Properties predicted by machine learning for materials that may not exist (not calculations):

ML-r2SCAN and r2SCAN+rVV10 run on Cs2O (No. 225) finished: sub-bandgap reflectance = 0.104
ML-HSE06 hybrid DFT run on Ca4Bi2Mo4W2Se11 (No. 2) finished: sub-bandgap reflectance = 0.296